ML-DFT (r2SCAN) predicts that ZrSc9In7Ag7Ru7 (space group F-43m) has a volume-normalized absorption cross section of a small nanosphere in water (400–700 nm) of 13.8 μm²/μm³.
ML-DFT (r2SCAN) predicts that MgPd7Au4 (space group Imma) has a volume-normalized absorption cross section of a small nanosphere in water (400–700 nm) of 19.6 μm²/μm³.
ML-DFT (r2SCAN) predicts that Hf₆O₂N (space group P-31m) has a volume-normalized absorption cross section of a small nanosphere in water (400–700 nm) of 14.5 μm²/μm³.
ML-DFT (r2SCAN) gives Ti₃Mo₃Ga₄ (space group Amm2) a volume-normalized absorption cross section of a small nanosphere in water (400–700 nm) of 11.9 μm²/μm³.
ML-DFT (r2SCAN) gives Ta₅Nb₃Ni₃Rh₂ (space group P4/mmm) a volume-normalized absorption cross section of a small nanosphere in water (400–700 nm) of 11.4 μm²/μm³.
ML-DFT (r2SCAN) gives BaPt₂Ga₆Al₃ (space group P6/mmm) a volume-normalized absorption cross section of a small nanosphere in water (400–700 nm) of 10.2 μm²/μm³.
ML-DFT (r2SCAN) predicts that Sn₂Ni₄PdP₃ (space group P-4m2) has a volume-normalized absorption cross section of a small nanosphere in water (400–700 nm) of 17.1 μm²/μm³.
ML-DFT (r2SCAN) gives La₃Pd₄Ga₇ (space group C2/m) a volume-normalized absorption cross section of a small nanosphere in water (400–700 nm) of 18.8 μm²/μm³.
ML-DFT (r2SCAN) predicts that Y4N3In16 (space group P4/mmm) has a volume-normalized absorption cross section of a small nanosphere in water (400–700 nm) of 12.6 μm²/μm³.
ML-DFT (r2SCAN) predicts that La₂Sr₃UAl₅ (space group P-6m2) has a volume-normalized absorption cross section of a small nanosphere in water (400–700 nm) of 17.8 μm²/μm³.
ML-DFT (r2SCAN) predicts that AgIrGe (space group Pnma) has a volume-normalized absorption cross section of a small nanosphere in water (400–700 nm) of 15.5 μm²/μm³.
ML-DFT (r2SCAN) gives W₁₅In (space group Pm-3m) a volume-normalized absorption cross section of a small nanosphere in water (400–700 nm) of 9.7 μm²/μm³.
ML-DFT (r2SCAN) gives MgPt₆Ti (space group P4/mmm) a volume-normalized absorption cross section of a small nanosphere in water (400–700 nm) of 8.42 μm²/μm³.
ML-r²SCAN+rVV10 predicts that ScYAsSe (space group R3m) has a volume-normalized absorption cross section of a small nanosphere in water (400–700 nm) of 11.0 μm²/μm³.
ML-r²SCAN+rVV10 predicts that CuMo₆Se₆ (space group C2/m) has a volume-normalized absorption cross section of a small nanosphere in water (400–700 nm) of 6.51 μm²/μm³.
ML-r²SCAN+rVV10 predicts that SnAg3Te3 (space group R-3) has a volume-normalized absorption cross section of a small nanosphere in water (400–700 nm) of 9.8 μm²/μm³.
ML-DFT (r2SCAN) predicts that ordered ScZnSi₀.₅Sn₀.₅Pt (space group P2/m) has a volume-normalized absorption cross section of a small nanosphere in water (400–700 nm) of 14.0 μm²/μm³.
ML-DFT (r2SCAN) gives Ba₂Sr₄ScAl₁₀ (space group P-6m2) a volume-normalized absorption cross section of a small nanosphere in water (400–700 nm) of 16.7 μm²/μm³.
ML-DFT (r2SCAN) gives YNi₂P (space group Fm-3m) a volume-normalized absorption cross section of a small nanosphere in water (400–700 nm) of 19.0 μm²/μm³.
ML-DFT (r2SCAN) gives YAu₂Ga (space group Pnma) a volume-normalized absorption cross section of a small nanosphere in water (400–700 nm) of 15.7 μm²/μm³.
ML-DFT (r2SCAN) gives Pd₂AuGa₄ (space group C2/m) a volume-normalized absorption cross section of a small nanosphere in water (400–700 nm) of 17.1 μm²/μm³.
ML-DFT (r2SCAN) gives Zn₈Cu₉SiPt₃Rh₃ (space group I4/mmm) a volume-normalized absorption cross section of a small nanosphere in water (400–700 nm) of 20.6 μm²/μm³.
ML-DFT (r2SCAN) gives MgNi₂Sb (space group I4/mmm) a volume-normalized absorption cross section of a small nanosphere in water (400–700 nm) of 16.6 μm²/μm³.
ML-DFT (r2SCAN) predicts that Sr₃Ni₇B₂ (space group R-3m) has a volume-normalized absorption cross section of a small nanosphere in water (400–700 nm) of 20.7 μm²/μm³.